# Neural-network predictions for materials that may not exist (not calculations)

rhombohedral ZnSF₂ (R3); ML-hybrid DFT (HSE06); predicted bandgap 3.88 eV
rhombohedral ordered Na₀.₅Cs₀.₅I (R3̄m); ML-hybrid DFT (HSE06); predicted bandgap 4.72 eV
triclinic La₁₂Ir₄O₂₅Cl₁₀ (P1); ML-hybrid DFT (HSE06); predicted bandgap 1.46 eV
double perovskite Sr₂NiUO₆; ML-hybrid DFT (HSE06); predicted bandgap 3.38 eV
Rh4TaPu3O12 (I4/m); ML-hybrid DFT (HSE06); predicted bandgap 0.69 eV
triclinic GdZn₂H₁₀C₄Cl₅ (P1̄); ML-hybrid DFT (HSE06); predicted bandgap 5.80 eV
rhombohedral lanthanum rhenium oxide (La₆ReO₁₂) (R3̄); ML-G0W0 with spin-orbit coupling; predicted bandgap 1.83 eV
cubic V₃Bi₂P₃N₁₂ (P4̄3m); ML-hybrid DFT (HSE06); predicted bandgap 1.71 eV
monoclinic gold indium selenide (AuInSe₂) (C2/m); ML-hybrid DFT (HSE06); predicted bandgap 1.33 eV
triclinic N₂₈Cs₁₀F₁₀ (P1̄); ML-hybrid DFT (HSE06); predicted bandgap 5.41 eV
ZnSeO3·H2O (P21/c); ML-hybrid DFT (HSE06); predicted bandgap 5.99 eV
NdB3O6 (C2/c); ML-hybrid DFT (HSE06) (remark: 4f levels left out); predicted bandgap 7.48 eV
Sr3Hg3H8S10 (Pna21); ML-hybrid DFT (HSE06); predicted bandgap 3.20 eV
Ag2HgPbSe2S2 (C2); ML-hybrid DFT (HSE06); predicted bandgap 0.20 eV
CrCoNiAsO8 (P3m1); ML-hybrid DFT (HSE06); predicted bandgap 2.42 eV
monoclinic RbAsSe₃ (P2₁); an ML model of an optimally tuned hybrid with spin-orbit coupling; predicted bandgap 2.40 eV